Machine-learning estimates, not calculations

- monoclinic HfO2 (P21/c), nearest-neighbour pair of one Fe atom in an interstitial position and the Hf vacancy: ML-predicted HSE06 (remark: shallow levels aren't counted) ε(+2/+1) referenced to the valence band edge 1.39 eV
- ceria (CeO2) (Fm-3m), Hf on Ce's site next to Zr on Ce's site: estimated HSE06 (remark: shallow levels aren't counted) transition level above valence band (+2/+1) 0.71 eV
- zincite (ZnO), Mn_Zn substitution paired with a Co atom at an interstitial site: ML-predicted HSE06 (remark: shallow levels aren't counted) energy of the +2/+1 transition above the valence band top 1.48 eV
- 4H-SiC (P63mc), vanadium (V, which isn't a vacancy) on Si's site next to interstitial Mn: ML-HSE06 (remark: shallow levels aren't counted) (3+/2+) triple donor level above the valence band 0.02 eV
- InGaZnO4 (P2/m), one Sr atom in place of a host Zn atom and one Lu atom in place of a host Ga atom side by side, an ordered alloy: ML-estimated HSE06 (remark: shallow levels aren't counted) ε(+2/+1) referenced to the valence band edge 0.01 eV
- wurtzite AlN (P63mc), complex of arsenic in place of one aluminum atom and lutetium on the aluminum site: surrogate HSE06 (remark: shallow levels aren't counted) transition level above valence band (0/-2) 4.85 eV
- low quartz (SiO2), Nb on the Si sublattice adjacent to one Na atom in an interstitial position: ML-HSE06 (remark: shallow levels aren't counted) +2/+1 level, VBM-referenced 3.43 eV
- beta-Si3N4 (P63/m), complex of Ti on the Si site and an Y_Si substitution: estimated HSE06 (remark: shallow levels aren't counted) ε(-1/-2) referenced to the valence band edge 4.27 eV
- diamond-cubic Ge (Fd-3m), substitutional Zn on the Ge sublattice beside O replacing a Ge atom: estimated HSE06 (remark: shallow levels aren't counted) energy of the 0/-1 transition above the valence band top 0.71 eV
- monoclinic Ga2O3, Li-on-Ga substitution with Na substituting for Ga as its nearest neighbour: ML-predicted HSE06 (remark: shallow levels aren't counted) +1/0 thermodynamic level (from VBM) 0.88 eV
- cubic In2O3, C_O substitution paired with a vacant In site: ML-HSE06 (remark: shallow levels aren't counted) transition level for +5/+3 relative to the VBM 1.32 eV
- wurtzite GaN, 1NN complex of O at a site normally held by N with a single Ga interstitial: ML-HSE06 (remark: shallow levels aren't counted) ε(+4/+2) − E_V 1.2 eV